Estimates, from a fitted model

ML-estimated thermal conductivity [W/m·K]
Cc AgSF5: 0.451
Mg0.85Mn0.15SiN2Yb0.02O0.03: 11.2
TiFeAu2O6: 4.03
Sm3TlBr10: 0.348
Mn0.97Fe0.02Mg0.0046Cu0.0004CO3: 4.61
NaTl3Te2: 0.445
LiFeSb: 4.32
BeBr1.96Cl0.04: 2.25
BaBiS3PbF: 0.71
Tb2Fe12As7: 2.91
F3O4: 1.70
SrH4SO6: 1.04
CsAuF4: 0.91
BaCoAs: 2.02
CeFe4Au12: 13.5
LiY0.65Lu0.35F4: 4.31
Ge3NiP4: 8.5
Hf0.75Zr0.25C0.982: 32.9
AlVFe1.96Pd0.04: 22.1
Cu3NbS3.67Se0.33: 3.11
Sc2Hf2O7: 2.21
Sr2In2S5: 1.33
Mg3SnSe: 2.07
Gd2.88Pb0.12Fe5O12: 4.04
EuSbSe2O: 1.22
BaEr2PtO5: 2.09
Sc1.63Y0.37Ge2O7 (C2/m, #12): 4.54
AlAs0.5Sb0.5 (F-43m, #216): 26.2
I4mm GdP3Rh: 4.32
RhW: 70
InClO: 6.3
Ca3La2Mo3O14: 1.99